Estimated by a model fitted to DFT

[ML-estimated HSE06] germanium, Bi on Ge's site next to interstitial Co: binding energy when E_F lies at the valence band's top = -0.34 eV
[ML-HSE06] bulk 2H-WSe2, beryllium interstitial beside nitrogen on the selenium site: energy released by the reaction N_Se(-1) + Be_i(+2) → N_Se–Be_i(+1) = 2.04 eV
[estimated HSE06] hexagonal La2O3, S_O substitution next to a S_O substitution: neutral-state association energy = 0.42 eV
[surrogate HSE06] SiGe, ordered as zinc blende (the real alloy is random), Al on Ge's site next to C on Si's site: binding energy, neutral complex from neutral partners = 0.38 eV
[estimated HSE06] silicon, extra, interstitial Ni atom beside a missing Si atom: pair binding energy (v_Si(-1) + Ni_i(0) → v_Si–Ni_i(-1)) = 1.48 eV
[ML-HSE06] monoclinic HfO2, complex of N on the O site and a Na atom at an interstitial site: energy released by the reaction N_O(+5) + Na_i(+1) → N_O–Na_i(+6) = -0.49 eV
[surrogate HSE06] monoclinic ZrO2, Sn on Zr's site next to interstitial F: energy gain upon Sn_Zr(0) + F_i(-1) → Sn_Zr–F_i(-1) = 0.09 eV
[surrogate HSE06] h-BN [P63/mmc], Cl at a site normally held by N and Sn occupying one B site on neighbouring sites: binding energy (positive if they attract) (Cl_N(+2) + Sn_B(+1) → Cl_N–Sn_B(+3)) = -1.48 eV
[ML-HSE06] α-GaN, 1NN complex of interstitial Fe with a single Li interstitial: binding energy (positive if they attract) (Fe_i(+2) + Li_i(+1) → Fe_i–Li_i(+3)) = -0.67 eV
[estimated HSE06] β-Si3N4, complex of the Sr-on-Si substitution and Nb at a site normally held by Si at nearest-neighbour separation: energy gain upon Nb_Si(+1) + Sr_Si(+1) → Nb_Si–Sr_Si(+2) = 0.29 eV
[ML-estimated HSE06] zinc-blende GaAs, Li on Ga's site next to Si on As's site: energy released by the reaction Li_Ga(-1) + Si_As(-1) → Li_Ga–Si_As(-2) = -0.12 eV
[ML-predicted HSE06] rutile TiO2, N_O-Ni_i complex: neutral-state association energy = 1.89 eV
[ML-estimated HSE06] In0.5Ga0.5As, with In and Ga in alternate (001) planes (the real alloy is mostly random), substitutional B on the In sublattice next to a Na_i interstitial: binding energy (positive if they attract) (Fermi level at the conduction band's bottom) = -0.08 eV
[ML-estimated HSE06] w-AlN, nearest-neighbor pair of W at an Al site and Fe at an Al site: energy gain upon Fe_Al(-1) + W_Al(+1) → Fe_Al–W_Al(0) = 0.86 eV
[estimated HSE06] β-Ga2O3, vacancy left by a missing O atom next to the Ga_i defect: complex binding energy for total charge +5 = -1.46 eV
[ML-HSE06] rutile GeO2, Te_O-Cu_i pair: fixed-charge binding energy for Te_O(+2) + Cu_i(+2) → Te_O–Cu_i(+4) = -0.7 eV
[surrogate HSE06] α-Al2O3, nearest-neighbour configuration of a single P atom replacing O and one Ge atom in place of a host Al atom: fixed-charge binding energy (q = +2) = 0.29 eV
[estimated HSE06] InGaZnO4 [P2/m], Hf on In's site next to Mn on Zn's site, an ordered alloy: binding energy of the pair in charge state +3 = -0.44 eV
[ML-predicted HSE06] C [Fd-3m], P replacing a C atom beside a F_C substitution: binding energy (attraction positive) for F_C(0) + P_C(+1) → F_C–P_C(+1) = 1.8 eV
[surrogate HSE06] 4H-SiC [P63mc], Bi_C-H_C complex: energy gain upon Bi_C(-1) + H_C(-1) → Bi_C–H_C(-2) = 2.12 eV
[ML-predicted HSE06] Si2N2O [Cmc21], Mg on Si's site next to P on Si's site: binding energy in the neutral charge state = 5.55 eV
[estimated HSE06] 2H-MoS2 [P63/mmc], Si_S-S_i pair: E_B (neutral) = 1.78 eV
[surrogate HSE06] cubic InP [F-43m], nearest-neighbour pair of As at a site normally held by In and Se substituting for P: binding energy (positive if they attract) (between neutral defects) = 0.59 eV
[ML-HSE06] quartz (SiO2) [P3221], interstitial Cu immediately neighbouring the K_i defect: binding energy evaluated at mid-gap = -0.91 eV